Machine-learning estimates, not calculations

crystal & functional & remark & work per unit area to separate the interface into two free surfaces [J/m^2] \\
\hline
R-3c Ni3C(10-14) on I-4 BAsO4(100) & surrogate r²SCAN+rVV10 & this method failed a lab check: work of separation & 2 \\
SrMg2As2(0001) on Bi2O2Se(103) & surrogate r²SCAN+rVV10 & - & 1.1 \\